Output of a DFT surrogate for possibly hypothetical materials (not calculations)

| crystal | symmetry | theory | least unscreened plasma energy over polarisations [eV] |
|---|---|---|---|
| Ga$_{4}$Rh$_{2}$Ca$_{3}$ | C2/m, #12 | ML-DFT (r2SCAN) | 2.33 |
| PtCdY$_{5}$Sr$_{3}$S$_{9}$ | Pm, #6 | ML-DFT (r2SCAN) | 0.90 |
| Rh$_{6}$NiMg | P4/mmm, #123 | ML-DFT (r2SCAN) | 4.76 |
| Zn5Ga3 | Pmm2 | ML-DFT (r2SCAN) | 9.01 |
| Pd$_{3}$CuGa$_{2}$Zr$_{4}$ | R3m, #160 | ML-DFT (r2SCAN) | 1.93 |
| Ag$_{3}$Ca$_{2}$ | Immm, #71 | ML-DFT (r2SCAN) | 4.52 |
| La6AlSnRu6 | Cmcm | ML-DFT (r2SCAN) | 2.03 |
| Pd$_{2}$CuGaLi$_{4}$ | P$\bar{1}$, #2 | ML-DFT (r2SCAN) | 4.91 |
| HfSc6Cr2Ag3Bi27 | P4/mmm | ML-DFT (r2SCAN) | 2.38 |
| BaP3Mo2 | C2/m | ML-DFT (r2SCAN) | 1.24 |
| Au$_{3}$NiCo$_{2}$ZnAl$_{8}$La | I4mm, #107 | ML-DFT (r2SCAN) | 2.53 |
| Zr4NbAl16SnC10 | P3m1 | ML-DFT (r2SCAN) | 0.33 |